Approximate values: calculated results with some random noise added.

With the approximate HSE06 functional, the (0/1-) thermodynamic transition level above the valence band edge for a defect pair of a Mg dopant on a Si site and a Mg dopant on a Si site in β-Si$_3$N$_4$ (remark: the host may rearrange around Mg_Si–Mg_Si(0); the host may rearrange around Mg_Si–Mg_Si(-1)) works out to 1.21 eV.
Note that the approximate r2SCAN (0/1-) thermodynamic transition level above the valence band edge for a defect pair of an Al dopant on a Si site and a Mg dopant on a Si site in α-quartz SiO$_2$ (remark: the host may rearrange around Al_Si–Mg_Si(0)) is about 1.84 eV.
According to approximate HSE06, the (2+/0) thermodynamic transition level above the valence band edge for a defect pair of a Sb dopant on a Si site and an interstitial H atom in zinc-blende Si$_{0.5}$Ge$_{0.5}$ (F$\bar{4}$3m, ordered alloy phase) (remark: Sb_Si–H_i(0) can rearrange into a lower defect; Sb_Si–H_i can rearrange into a lower defect) equals 0.31 eV.
The short answer is that the approximate HSE06 (0/1-) thermodynamic transition level above the valence band edge for Mg on Si's site next to P on Si's site in β-Si3N4 (P63/m) is about 0.92 eV.
Question: For a defect pair of a F dopant on an O site and an Y dopant on a Hf site in ordered Hf$_{0.5}$Zr$_{0.5}$O$_2$ (Pc, ordered alloy phase), what is the (0/2-) thermodynamic transition level above the valence band edge in approximate HSE06? Answer: 5.32 eV.
[approximate r2SCAN] The (1+/0) thermodynamic transition level above the valence band edge for a defect pair of a Ca dopant on an Al site and an interstitial H atom in α-Al$_2$O$_3$ is 0.31 eV.
The approximate HSE06 result for the (4-/5-) thermodynamic transition level above the valence band edge of a defect pair of a C dopant on an O site and a W dopant on a Hf site in ordered Hf$_{0.5}$Zr$_{0.5}$O$_2$ (Pc, ordered alloy phase) (remark: some electrons of C_O–W_Hf(-4) may be the host's own; some electrons of C_O–W_Hf(-5) may be the host's own) is about 5.74 eV.
Property: (2+/0) thermodynamic transition level above the valence band edge; system: a defect pair of a P dopant on a N site and a P dopant on a N site in GaN; approximate HSE06 value: about 0.73 eV.
The approximate HSE06 prediction for the (2-/3-) thermodynamic transition level above the valence band edge of a defect pair of an As dopant on a Si site and a missing Si atom in zinc-blende Si$_{0.5}$Ge$_{0.5}$ (ordered alloy phase) (remark: As_Si–v_Si(-2) can rearrange into a lower defect; As_Si–v_Si(-3) can rearrange into a lower defect) is about 0.66 eV.
The value we adopt for the approximate PBE0 (2+/1+) thermodynamic transition level above the valence band edge of Ga on Zr's site next to Nb on Zr's site in monoclinic ZrO2 (P21/c) (remark: the host may rearrange around Ga_Zr–Nb_Zr(+2)) is 0.6 eV.
Note on B on Si's site next to F on O's site in HfSiO4 (I41/amd): (1+/0) thermodynamic transition level above the valence band edge with approximate HSE06 is about 0.24 eV.
Next is a defect pair of a Ga dopant on an Al site and a Li dopant on an Al site in AlN, where approximate PBE0 puts the (1-/2-) thermodynamic transition level above the valence band edge at about 2.60 eV.
Method: approximate HSE06; property: (1-/2-) thermodynamic transition level above the valence band edge; structure: a defect pair of a S dopant on an As site and a missing Ga atom in GaAs; value: about 0.4 eV.
According to approximate PBE0, the (1-/2-) thermodynamic transition level above the valence band edge for Al on Si's site next to N on O's site in HfSiO4 (I41/amd) equals about 3.48 eV.
Turning to N on O's site next to Zr on Sc's site in cubic Sc2O3 (Ia-3), the approximate HSE06 (0/2-) thermodynamic transition level above the valence band edge amounts to 5.68 eV.
Approximate PBE0 (1+/0) thermodynamic transition level above the valence band edge for Al on Zr's site next to a vacancy of O in monoclinic ZrO2 (P21/c): 4.8 eV.
The approximate HSE06 functional places the (0/2-) thermodynamic transition level above the valence band edge for a defect pair of a missing Ge atom and a missing O atom in hexagonal GeO$_2$ (remark: the host may rearrange around v_Ge–v_O(0); v_Ge–v_O(0) may not be converged; v_Ge–v_O can rearrange into a lower defect) at 4.32 eV.
